To the reader: each result here is what a machine-learned model estimates the named functional would give, not a calculation or measurement. Some random noise has been added.

Estimated segregation energy (final minus initial energy as the dopant leaves the semiconductor interior for the best interface site) for interstitial Ti located at the Si(100)/amorphous TiO$_2$ boundary (remark: an idealized interface; a learned potential made the glass) (estimated r²SCAN): about -1.7 eV.
The estimated r²SCAN value of the energy of segregation (dopant at the optimal interface site minus dopant in the semiconductor) for the W interstitial at the plane of contact between Lu$_5$Si$_3$ (relaxed from COD 7222809) and Si(100) (remark: an idealized interface) is -2.8 eV.
[estimated r²SCAN] The segregation energy (final minus initial energy as the dopant leaves the semiconductor interior for the best interface site) for an interstitial Zn atom at the Mo$_3$Si/Ge(111) interface (remark: an idealized interface) is -2.12 eV.
The minimum segregation energy (interface minus semiconductor interior, at the most favourable site) that estimated r²SCAN assigns to In at a site normally held by Ge at the junction of Ni$_3$Sn$_4$ and Ge(110) (remark: an idealized interface) is about -0.7 eV.
When one C atom in place of a host Si atom at an interface site in the RuO$_2$/Si(110) stack (remark: an idealized interface) is treated with estimated r²SCAN, the bulk-to-interface segregation energy is -0.14 eV.
Here the segregation energy per atom (most stable interface position minus a position inside the semiconductor) for a substitutional N atom at the junction of Yb (fcc) and Si(100) (remark: an idealized interface) is given by estimated r²SCAN as -2.8 eV.
The entry for an interstitial Nb atom at the Y$_2$C/Si(100) interface (remark: an idealized interface) records the estimated r²SCAN dopant segregation energy as about -2.2 eV.
The estimated r²SCAN dopant segregation energy for a substitutional Te atom at an interface site in the V$_3$Si/SiGe(110) stack (remark: an idealized interface) is about -2.3 eV.
This section concerns an interface between K (bcc) and Si(100) containing the Zn_i defect (remark: an idealized interface), whose segregation energy per atom (most stable interface position minus a position inside the semiconductor) in estimated r²SCAN is about -1.68 eV.
Applied to As on the Si sublattice at the interface that SiGe(100) forms with RhSi (remark: an idealized interface), estimated r²SCAN gives the energy of segregation (dopant at the optimal interface site minus dopant in the semiconductor) as -1.0 eV.
As for Sb occupying one Ge site at the interface of Ge(110) with an overlayer of Zr$_5$Ge$_3$ (remark: an idealized interface), the segregation energy (dopant energy at the best interface site minus that inside the semiconductor) with estimated r²SCAN comes out at -1.68 eV.
The segregation energy that estimated r²SCAN assigns to Si occupying one Ge site at an interface site in the In/Ge(100) stack (remark: an idealized interface) is -0.3 eV.
Note that the estimated r²SCAN bulk-to-interface segregation energy for Mg on the Si sublattice at the interface of Si(100) with an overlayer of TaC (rock salt) (remark: an idealized interface) is about -3.12 eV.
Question: For an interstitial Sc atom at the interface between Au and Si(111) (remark: an idealized interface), what is the interface segregation energy (lowest-energy interface site minus semiconductor bulk site) in estimated r²SCAN? Answer: -3.5 eV.
Next is the NbGe$_2$/Si(100) interface with the Fe_i defect (remark: an idealized interface), where estimated r²SCAN puts the dopant segregation energy at -2.5 eV.
